| crystal | theory | remark | ideal work of separation [J/m²] |
|---|---|---|---|
| Rh(001) on Ti5Si3(10−10) (Mn5Si3 type) | ML-r²SCAN+rVV10 | this method failed a lab check | 5.65 |